compound & space group & system & theory & remark & valence band maximum below the vacuum level [eV] \\
\hline
rhombohedral NaHF$_{2}$ & R$\bar{3}$m & (10$\bar{1}$4)-oriented surface, from the bulk band edges & ML-hybrid DFT (HSE06) & - & 10.12 \\
orthorhombic CaTi$_{2}$O$_{5}$ & Pbam & (001)-oriented surface, from the bulk band edges & ML-hybrid DFT (HSE06) & - & 7.77 \\
In3YO6 & R-3 & (21-34) surface, from the bulk band edges & ML-DFT (r2SCAN) & - & 6.08 \\
monoclinic ScNbO$_{4}$ & P2/c & (011)-oriented surface, from the bulk band edges & ML-hybrid DFT (HSE06) & - & 7.12 \\
hexagonal Ce$_{3}$CuSnS$_{7}$ & P6$_{3}$ & (10$\bar{1}$0)-oriented surface, from the bulk band edges & ML-hybrid DFT (HSE06) & - & 5.96 \\
orthorhombic Sm$_{2}$O$_{2}$(CO$_{3}$) & Cmcm & (110)-oriented surface, from the bulk band edges & ML-DFT (r2SCAN) & 4f levels left out & 6.59 \\
tetragonal ZrVO$_{4}$ & I4$_{1}$md & (110)-oriented surface, from the bulk band edges & ML-r2SCAN+U & - & 6.18 \\
cubic CaEr$_{2}$O$_{4}$ & Fd$\bar{3}$m & (311)-oriented surface, from the bulk band edges & ML-DFT (r2SCAN) & 4f levels left out & 5.04 \\
triclinic AgPO$_{3}$F·3H$_{2}$O & P$\bar{1}$ & (010)-oriented surface, from the bulk band edges & ML-r2SCAN+U+rVV10 & - & 6.50 \\
monoclinic Ra$_{2}$BiTaO$_{6}$ & C2/m & (111)-oriented surface, from the bulk band edges & ML-hybrid DFT (HSE06) & - & 5.20 \\
tetragonal MgZnSe$_{2}$ & I$\bar{4}$2d & (110)-oriented surface, from the bulk band edges & ML-hybrid DFT (HSE06) & - & 6.59 \\
AlPO4 & Ima2 & (010) surface, from the bulk band edges & ML-DFT (r2SCAN) & - & 9.25 \\